{"compound": "wurtz-stannite Ag₂CdGeS₄", "method": "ML-r2SCAN and r2SCAN+rVV10", "electronic polarisability [Å³ per formula unit]": 27.8}
{"compound": "CoAlSi", "space_group": "P2₁/m, #11", "method": "ML-r2SCAN meta-GGA", "hydrostatic bulk modulus [GPa]": 156}